Estimated by a model fitted to DFT

cubic LuMg(110) with a hexagonal YB<sub>2</sub>(10-11) overlayer by estimated r2SCAN+rVV10 → work of separation per unit area 2.24 J m-2
tetragonal RbAlF<sub>4</sub>(001) with a B2 NdZn(110) overlayer by estimated r2SCAN+rVV10 (remark: this method failed a lab check: work of separation) → work of separation per unit area 0.23 J m-2
cubic ScPtSb(110) with a tetragonal CsAgO(101) overlayer by estimated r2SCAN+rVV10 → work of separation per unit area 0.88 J m-2
Pmc21 AlInN2(100) [wurtzite (11-20)] on P63/mmc CuScO2(11-22) by estimated r2SCAN+rVV10 → work of separation per unit area 2.79 J m-2
Fm-3m Yb(100) on Im-3m Fe(110) by estimated r2SCAN+rVV10 → work of separation per unit area 2.54 J m-2
cubic NaCl(100) with a hexagonal CrSb(10-10) overlayer by estimated r2SCAN+rVV10 (remark: this method failed a lab check: work of separation) → work of separation per unit area 0.21 J m-2
WSi<sub>2</sub>(101)/K(110) interface by estimated r2SCAN+rVV10 (remark: this method has passed no lab check, and failed one on pairs that react) → interface separation energy 1.29 J m-2
I4/mmm MoSi2(001) on Cmcm CaPtO3(001) by estimated r2SCAN+rVV10 (remark: this method failed a lab check: work of separation) → work of separation per unit area 1.9 J m-2
L-Mg<sub>2</sub>NF(001) with an orthorhombic RbO(001) overlayer by estimated r2SCAN+rVV10 → work of separation per unit area 0.29 J m-2
tetragonal InGaP<sub>2</sub>(100) [zincblende (110)] with a face-centered cubic Pb(110) overlayer by estimated r2SCAN+rVV10 (remark: this method failed a lab check: work of separation) → work of separation per unit area 0.81 J m-2
I4/mmm TiH2(101) on Pm-3m HoHg(100) by estimated r2SCAN+rVV10 → work of separation per unit area 2.3 J m-2
orthorhombic GeSe(001) with a tetragonal MgH<sub>2</sub>(100) overlayer by estimated r2SCAN+rVV10 → work of separation per unit area 0.34 J m-2
TiAl3-type NbGa<sub>3</sub>(112) with a cubic ZrRu(100) overlayer by estimated r2SCAN+rVV10 → work of separation per unit area 4.06 J m-2
Cu3Au-type VIr<sub>3</sub>(100) with a cubic ZrIr<sub>3</sub>(110) overlayer by estimated r2SCAN+rVV10 → work of separation per unit area 6.09 J m-2
InTaO<sub>4</sub>(−111)/Nb(110) interface by estimated r2SCAN+rVV10 (remark: this method failed a lab check: a work of adhesion's change between two substrates) → interface separation energy 2.59 J m-2
rhombohedral NaInSe<sub>2</sub>(01-12) with a cubic Mo<sub>3</sub>Ge(111) overlayer by estimated r2SCAN+rVV10 (remark: this method failed a lab check: work of separation) → work of separation per unit area 2.07 J m-2
B3 AlSb(100) with a tetragonal Ni<sub>3</sub>P(110) overlayer by estimated r2SCAN+rVV10 (remark: this method failed a lab check: work of separation) → work of separation per unit area 1.78 J m-2
orthorhombic InGaN<sub>2</sub>(010) [wurtzite (10-10)] with a tetragonal CuMnAs(001) overlayer by estimated r2SCAN+rVV10 (remark: this method failed a lab check: work of separation) → work of separation per unit area 2.32 J m-2
cubic LaAlO<sub>3</sub>(100) with a cubic LaRu<sub>2</sub>(100) overlayer by estimated r2SCAN+rVV10 (remark: this method failed a lab check: work of separation) → work of separation per unit area 2.12 J m-2
La(001) on Ni2B(112) (CuAl2 structure) by estimated r2SCAN+rVV10 (remark: this method has passed no lab check, and failed one on pairs that react) → interface separation energy 3.76 J m-2
body-centered cubic Na(110) with a face-centered cubic Au(110) overlayer by estimated r2SCAN+rVV10 → work of separation per unit area 1.86 J m-2
orthorhombic perovskite NdGaO<sub>3</sub>(110) with an orthorhombic Si<sub>2</sub>N<sub>2</sub>O(100) overlayer by estimated r2SCAN+rVV10 → work of separation per unit area 2.55 J m-2
cubic C(100) with a hexagonal La(0001) overlayer by estimated r2SCAN+rVV10 (remark: this method failed a lab check: work of separation) → work of separation per unit area 5.18 J m-2
C11b TaNi<sub>2</sub>(110) with a L12 VRh<sub>3</sub>(110) overlayer by estimated r2SCAN+rVV10 → work of separation per unit area 4.86 J m-2